Machine-learning estimates, not calculations

P6/mmm MgB2(0001) on Pnnm CrB4(001) / surrogate r2SCAN+rVV10 / ideal work of separation 4.87 J m-2
Rh(001)–AlF3(01−12) (rhombohedral trifluoride structure) interface / surrogate r2SCAN+rVV10 (remark: this method failed a lab check: a work of adhesion's change between two substrates) / ideal work of separation 0.45 J m-2
loellingite FeAs2(001)/trigonal Mg3Nb6O11(0001) / surrogate r2SCAN+rVV10 / ideal work of separation 1.44 J m-2
rhombohedral Bi2Te2S(0001)/cubic PbS(111) / surrogate r2SCAN+rVV10 / ideal work of separation 0.31 J m-2
tetragonal CuAu(110)/monoclinic Pt3Si(10-1) / surrogate r2SCAN+rVV10 / ideal work of separation 2.82 J m-2
L12 NbRh3(110)/hexagonal Nb4AlC3(0001) / surrogate r2SCAN+rVV10 / ideal work of separation 5.24 J m-2
δ-Ni2Si(100)/tetragonal Fe2B(001) / surrogate r2SCAN+rVV10 / ideal work of separation 4.41 J m-2
Li(110) on NiSi(011) (MnP structure) / surrogate r2SCAN+rVV10 (remark: this method has passed no lab check, and failed one on pairs that react) / ideal work of separation 2.6 J m-2
hexagonal Re(0001)/hexagonal Mg(10-10) / surrogate r2SCAN+rVV10 / ideal work of separation 2.66 J m-2
P4/mmm MnAl(001) on P63/mmc Re(0001) / surrogate r2SCAN+rVV10 / ideal work of separation 4.62 J m-2
cubic LaRh2(111)/orthorhombic ScGe2(010) / surrogate r2SCAN+rVV10 / ideal work of separation 3.18 J m-2
cubic FeCo(110)/cubic LaPt2(110) / surrogate r2SCAN+rVV10 / ideal work of separation 3.17 J m-2
Pm-3m ThRh3(100) on Fm-3m ThSe(100) / surrogate r2SCAN+rVV10 / ideal work of separation 4.05 J m-2
rock-salt HoS(100)/C15 YRh2(100) / surrogate r2SCAN+rVV10 / ideal work of separation 2.24 J m-2
tetragonal Cu2CdSiTe4(110)/cation-ordered rock-salt Li3NbO4(110) / surrogate r2SCAN+rVV10 / ideal work of separation 0.85 J m-2
tetragonal Pt3Ge(211)/hexagonal MnAs(10-10) / surrogate r2SCAN+rVV10 / ideal work of separation 2.3 J m-2
L21 Co2FeAl(110)/orthorhombic Sb2Se3(101) / surrogate r2SCAN+rVV10 (remark: this method failed a lab check: work of separation) / ideal work of separation 2 J m-2
cubic MgAl2O4(110)/cubic CoAl2O4(110) / surrogate r2SCAN+rVV10 / ideal work of separation 4.26 J m-2
I41/a SrAu2O4(100) on Pn-3m Cu2O(111) / surrogate r2SCAN+rVV10 / ideal work of separation 2.24 J m-2
TiSi2(001) (Fddd)/cubic CaO(100) / surrogate r2SCAN+rVV10 (remark: this method failed a lab check: work of separation) / ideal work of separation 0.83 J m-2
bcc Nb(100)/B27-TiB(101) / surrogate r2SCAN+rVV10 / ideal work of separation 4.65 J m-2
R-3m CaUO4(01-12) on F-43m ZnSe(100) / surrogate r2SCAN+rVV10 / ideal work of separation 0.63 J m-2
Cc Cu2SnS3(010) on Fm-3m KF(100) / surrogate r2SCAN+rVV10 / ideal work of separation 0.45 J m-2
cubic ZrN(100)/cubic MnS(100) / surrogate r2SCAN+rVV10 (remark: this method failed a lab check: work of separation) / ideal work of separation 1.38 J m-2